Estimates for ideal, clean interfaces

Compound	Method	Remark	W_sep [J m-2]
YIr2(110)/AlB2(0001)	ML-r2SCAN+rVV10	-	4.66
ZrSi2(021)/CoPt(001)	ML-r2SCAN+rVV10	-	4.29
LiZnP(110)/CdTe(110)	ML-r2SCAN+rVV10	-	0.35
P-3m1 Ag2F(10-10) on P63/mmc AgCoO2(10-10)	ML-r2SCAN+rVV10	this method failed a lab check: work of separation	1.11
Cmcm CaAg(001) on Pnnm OsP2(001)	ML-r2SCAN+rVV10	this method failed a lab check: work of separation	2.39
F-43m AlP(100) on Fd-3m Si(100)	ML-r2SCAN+rVV10	-	2.21
P-3m1 Ta2C(0001) on Pm-3m ScRh3(100)	ML-r2SCAN+rVV10	-	6.4
Pm-3m YZn(111) on P-3m1 MgBe2N2(0001)	ML-r2SCAN+rVV10	this method failed a lab check: work of separation	1.22
AlF3(10-11)/BaMg2Bi2(0001)	ML-r2SCAN+rVV10	-	1.05
Zr5Te6(11-20)/YAlO3(001)	ML-r2SCAN+rVV10	this method failed a lab check: work of separation	1.22
ZrRh3(100)/Pt2Si(112)	ML-r2SCAN+rVV10	-	4.06
Pm-3m ScPt3(111) on P-3m1 PtSe2(0001)	ML-r2SCAN+rVV10	-	1.63
Pm-3m YAg(100) on I4/mcm Ta5Si3(211)	ML-r2SCAN+rVV10	-	3.12
Ni3S2(21-31)/BaSnO3(110)	ML-r2SCAN+rVV10	this method failed a lab check: work of separation	0.91
CoSi(111)/SrY2O4(100)	ML-r2SCAN+rVV10	this method failed a lab check: work of separation	0.95
ThRh3(111)/PtSe2(0001)	ML-r2SCAN+rVV10	-	1.85
Cu(001) on top of HfN(110) (rock salt structure)	ML-r2SCAN+rVV10	this method has passed no lab check, and failed one on pairs that react	3.02
Cu(001) on top of PdSi(011) (MnP structure)	ML-r2SCAN+rVV10	this method has passed no lab check, and failed one on pairs that react	2.8
Be(0001)/V2AlC(0001)	ML-r2SCAN+rVV10	-	4.78
Pnma Ni3B(010) on Pm-3m FeRh(110)	ML-r2SCAN+rVV10	-	4.68
Ta2Se3(10-1)/KBr(100)	ML-r2SCAN+rVV10	this method failed a lab check: work of separation	0.3
PtSb(10-11)/Pt2Si(112)	ML-r2SCAN+rVV10	-	2.22
Immm K2PtS2(011) on I4/mmm La2O2Te(101)	ML-r2SCAN+rVV10	-	0.53
NbTe4(100)/Rh(110)	ML-r2SCAN+rVV10	-	2.4
TaP(101)/Co2AlSi2(0001)	ML-r2SCAN+rVV10	-	2.69
Ti5Si3(10-10)/TbMg(110)	ML-r2SCAN+rVV10	-	2.68
Co2B(110)/NbSi2(0001)	ML-r2SCAN+rVV10	-	4.69
Cu3Au(100)/Zr5Te4(110)	ML-r2SCAN+rVV10	-	1.66
Fe4N(110)/Te(10-10)	ML-r2SCAN+rVV10	this method failed a lab check: work of separation	2.63
δ-NbN(100)/Dy2O2Te(103)	ML-r2SCAN+rVV10	this method failed a lab check: work of separation	1.37
ThP(100)/GaSb(110)	ML-r2SCAN+rVV10	this method failed a lab check: work of separation	1.06
Fm-3m Ac(111) on P-421c Pd4S(110)	ML-r2SCAN+rVV10	-	3.81